* rhombohedral SrCa6O(PO4)4 [R-3m], vacancy-mediated P self-diffusion, ion charge: 1, path: the easiest: ML-r2SCAN on a learned potential's paths migration barrier 2.48 eV
* film of H-phase Ti2AlN(0001) on orthorhombic MgGeN2(010): ML-r2SCAN+rVV10 with HSE06 band edges (remark: this method failed a lab check) electron barrier 1.17 eV
* β-AlInxGa1−xO3 (x = 0.25)/β-Al1.5In0.25Ga0.25O3 heterostructure grown on β-AlGaO3(010): an ML model of a dielectric-dependent hybrid with spin–orbit coupling (remark: this method failed a lab check) hole barrier from the first layer into the second 0.14 eV
* Fe(110)/Sr2TiO4(001) interface: ML-r2SCAN+rVV10 (remark: this method failed a lab check) work of separation 1.24 J/m²
* tetragonal K2CdGa2SiTe9 [I-42m], V_Cd, under the most favorable growth conditions for the defect: ML-r2SCAN+rVV10 with HSE06 band edges (remark: further charges may be stable) formation energy with Fermi level in mid gap 0.56 eV
* trigonal BaMg2P2 [P-3m1], O_P: ML-HSE06 (remark: further charges may be stable) transition level above valence band (+1/0) 1.71 eV
* rhombohedral LiAgS [R-3m]: ML-r2SCAN electronic permittivity by r2SCAN 5.89
* TiSb2 deposited on O-terminated diamond(100): ML-r2SCAN with HSE06 band edges (remark: this method failed a lab check) electron barrier 2.92 eV
* orthorhombic CsDy2Ag3Se5 [Cmcm]: ML-r2SCAN energy of formation -1.31 eV/atom
* monoclinic Ta2MoS6 [C2/m]: ML-PBEsol phonon-limited resistivity at 300 K 123 μΩ cm
* amorphous Si/Ti-doped Al2O3 (12 cation % Si and 6 cation % Ti): ML-r2SCAN (remark: a learned potential made the glass) formation energy -3.09 eV/atom
* Sc3Se4 [Cmmm]: ML-r2SCAN phonon-limited resistivity at 300 K 27.4 μΩ cm
* Pt3Si deposited on Cd2SeTe(001): ML-r2SCAN interface energy 0.79 J/m²
* BaxCa1−xHfO3 (x = 0.5)/BaZrO3 heterostructure grown on SrTiO3(001): an ML model of a dielectric-dependent hybrid with spin–orbit coupling (remark: this method failed a lab check) hole barrier from the first layer into the second -0.05 eV
* monoclinic LiPrO2 [C2/c], vacancy-mediated Li self-diffusion, ion charge: 2, path: the easiest: ML-HSE06 on a learned potential's paths migration barrier 0.87 eV
* a-(La0.57Al0.37B0.06)2O3: ML-r2SCAN with HSE06's shift (remark: a learned potential made the glass; this method failed a lab check) estimated Tauc gap 5.53 eV
* a-Sc0.7Sn0.3O1.65–MoS2 monolayer interface: ML-r2SCAN with hybrid band edges (remark: a learned potential made the glass; this method failed a lab check) electron barrier 1.45 eV
* orthorhombic Ti2Hg [Pnma]: ML-HSE06 estimated band gap 0.00 eV
* Bi2Mo3S3O9 [Pc]: ML-r2SCANh static permittivity 24.4
* trigonal Ca2MnAl2GeSi2 (10-13) [P3m1]: ML-r2SCAN work function 3.80 eV
* Hf2GeTe2 [I4/mmm]: ML-r2SCAN phonon-limited resistivity at 300 K 32.4 μΩ cm
* KMnFeO4 [Imma]: ML-r2SCAN shear modulus 51 GPa
* triclinic WBrS4·2H2O [P-1]: ML-r2SCAN+rVV10 energy of formation -0.68 eV/atom
* tetragonal LiCa2Cu4ScO8 [P-4m2]: ML-r2SCAN+U bulk modulus 137 GPa